Estimates from a network trained on simulations for possibly hypothetical materials:

Gd2AlHf3N3 [#160] was studied in ML-DFT (r2SCAN), where its volume magnetization μ0M equals 0.01 T.